1. Ag1 Na1 S1 Se3 (#14): ML-r²SCAN r2SCAN electronic dielectric constant 6.72
2. Ca1 O6 Sr2 Te1 (#14): ML-r²SCAN optical dielectric constant 3.42
3. CoIF4 (P21/c): ML-HSE optical dielectric constant 2.82
4. O6 Sc1 Sr2 Tl1 (#14): ML-r²SCAN optical dielectric constant 4.95
5. O4 Sb1 Sc1 (#13): ML-PBE0 optical dielectric constant 3.87
6. Ca1 S16 Sr8 Zn7 (#2): ML-r²SCAN r2SCAN electronic dielectric constant 4.89
7. TlSr2RuO6 (Cm): ML-HSE optical dielectric constant 5.59
8. F6 Mn1 Pd1 (#148): ML-HSE optical dielectric constant 4.02
9. Bi2 Mg1 Se4 (#12): ML-HSE optical dielectric constant 10.2
10. As1 F5 Sr1 (#57): ML-r²SCAN optical dielectric constant 2.35
11. Ga2 La1 O6 Y1 (#73): ML-HSE optical dielectric constant 3.79
12. ordered K₄Al₃Ti₃Ta₀.₅Nb₄.₅O₂₅ (#1): ML-r²SCAN optical dielectric constant 3.88